| formula | space group | theory | cohesive energy of the solid [eV per atom] |
|---|---|---|---|
| Ce$_{4}$Ni$_{2}$Cu$_{5}$ | P2/m | ML-r2SCAN | 4.2 |
| KIn$_{3}$Sn$_{2}$S$_{6}$ | P2$_{1}$/m | ML-r2SCAN+rVV10 | 3.6 |
| rubidium carbonate | P6$_{3}$/mmc | ML-r2SCAN | 4.7 |
| Sr$_{5}$Zr$_{2}$Ti$_{2}$TaN$_{10}$ | P4 | ML-r2SCAN+rVV10 | 6.0 |
| YBi2Pb2O4S2 | I4/mmm | ML-r2SCAN | 4.5 |
| Mg$_{4}$MnPt$_{5}$ | P4/mmm | ML-r2SCAN | 4.7 |
| Ga$_{2}$SiSb$_{2}$PdS$_{9}$ | I4$_{1}$/amd | ML-r2SCAN+rVV10 | 3.7 |
| Mo$_{2}$Bi$_{2}$Hf | P$\bar{3}$m1 | ML-r2SCAN | 4.5 |